Estimates from a network trained on simulations for real and hypothetical materials (not calculations).

compound  method  remark  ideal work of separation [J/m2]
LaAlO3(10−14) with an Al3Sc(111) overlayer  ML-r2SCAN+rVV10  this method failed a lab check  1.27
Ti-terminated Ti2GaC(0001) with a Pd(111) overlayer  ML-r2SCAN+rVV10  this method failed a lab check  5.65
C-terminated W2C(110) with a Pt(001) overlayer  ML-r2SCAN+rVV10  this method failed a lab check  3.93
WO3(001) with a Pd(111) overlayer  ML-r2SCAN+rVV10  this method failed a lab check  0.68